Surrogate-model predictions

Compound  Space group  System  Theory  Result
4H-SiC  -  substitutional chromium on the carbon sublattice beside beryllium substituting for silicon  ML-HSE06  binding energy for Be_Si(-2) + Cr_C(0) → Be_Si–Cr_C(-2) 1.12 eV
zinc-blende ZnSe  -  nearest-neighbor pair of Sc in place of one Zn atom and an Ag atom occupying a Zn site  estimated HSE06  binding energy (positive if they attract) (Ag_Zn(-1) + Sc_Zn(+1) → Ag_Zn–Sc_Zn(0)) 0.42 eV
diamond  -  La_C-H_i complex  ML-predicted HSE06  fixed-charge binding energy for La_C(+1) + H_i(+1) → La_C–H_i(+2) 2.08 eV
h-BN  P63/mmc  nearest-neighbor pair of Mo on the B site and Cl substituting for N  ML-predicted HSE06  charge-conserving binding energy for Cl_N(0) + Mo_B(-1) → Cl_N–Mo_B(-1) 2.63 eV